Surrogate-model predictions

1. 4H-SiC (space group P63mc), nearest-neighbor Ca(C)–V(Si) pair: ML-estimated HSE association energy for Ca(C)[0] + V(Si)[-1] -> (Ca(C)–V(Si))[-1] (positive means attraction) 5.2 eV
2. monoclinic HfO2 (space group P21/c), nearest-neighbor N(O)–V(O) pair: ML-predicted HSE association energy for N(O)[-1] + V(O)[+2] -> (N(O)–V(O))[+1] (positive means attraction) 0.85 eV
3. alpha-quartz SiO2 (space group P3221), Zn on Si's site next to a vacancy of Si: estimated HSE association energy for Zn(Si)[-2] + V(Si)[-2] -> (Zn(Si)–V(Si))[-4] (positive means attraction) -1.33 eV
4. zinc-blende SiGe, pair made of a vanadium-on-Ge substitution and F at an interstitial site, ordered arrangement of the alloy atoms: surrogate HSE association energy for vanadium(Ge)[-1] + F(i)[-1] -> (vanadium(Ge)–F(i))[-2] (positive means attraction) 0.1 eV
5. ZrHfO4 (space group Pc), nearest-neighbor Na(Hf)–Hf(i) pair, ordered arrangement of the alloy atoms: surrogate HSE association energy for Na(Hf)[-3] + Hf(i)[-1] -> (Na(Hf)–Hf(i))[-4] (positive means attraction) 0.32 eV
6. sinoite (Si2N2O), nearest-neighbor Al(Si)–Cu(i) pair: surrogate HSE association energy for Al(Si)[0] + Cu(i)[+1] -> (Al(Si)–Cu(i))[+1] (positive means attraction) 1.75 eV
7. wurtzite GaN, nearest-neighbor Mo(Ga)–N(i) pair: surrogate HSE association energy for Mo(Ga)[+1] + N(i)[+1] -> (Mo(Ga)–N(i))[+2] (positive means attraction) 0.83 eV
8. alpha-Al2O3, nearest-neighbor Ge(Al)–Nb(Al) pair: ML-HSE association energy for Ge(Al)[0] + Nb(Al)[0] -> (Ge(Al)–Nb(Al))[0] (positive means attraction) 0.98 eV
9. wurtzite AlN, nearest-neighbor Fe(Al)–Se(N) pair: surrogate HSE association energy for Fe(Al)[-1] + Se(N)[0] -> (Fe(Al)–Se(N))[-1] (positive means attraction) 1.06 eV
10. monoclinic ZrO2 (space group P21/c), nearest-neighbor Mg(Zr)–Nb(Zr) pair: ML-HSE association energy for Mg(Zr)[-2] + Nb(Zr)[0] -> (Mg(Zr)–Nb(Zr))[-2] (positive means attraction) 0.11 eV
11. C (space group Fd-3m), nearest-neighbor Mg(C)–Na(i) pair: ML-estimated HSE association energy for Mg(C)[0] + Na(i)[+1] -> (Mg(C)–Na(i))[+1] (positive means attraction) 2.14 eV
12. beta-Si3N4 (space group P63/m), nearest-neighbor La(Si)–Na(i) pair: estimated HSE association energy for La(Si)[-1] + Na(i)[+1] -> (La(Si)–Na(i))[0] (positive means attraction) 1 eV
13. ZnGaInO4 (space group P2/m), nearest-neighbor Ag(In)–Ca(Zn) pair, ordered arrangement of the alloy atoms: estimated HSE association energy for Ag(In)[-2] + Ca(Zn)[0] -> (Ag(In)–Ca(Zn))[-2] (positive means attraction) 0.08 eV
14. zinc-blende GaAs (space group F-43m), K on Ga's site next to La on Ga's site: ML-predicted HSE association energy for neutral pair from neutral constituents (positive means attraction) 0.29 eV
15. zincite (ZnO), nearest-neighbor Mo(Zn)–Li(i) pair: ML-predicted HSE association energy for neutral pair from neutral constituents (positive means attraction) -0.14 eV
16. cubic GaP, nearest-neighbor Sn(Ga)–Ti(Ga) pair: surrogate HSE association energy for Sn(Ga)[+1] + Ti(Ga)[-1] -> (Sn(Ga)–Ti(Ga))[0] (positive means attraction) 0.4 eV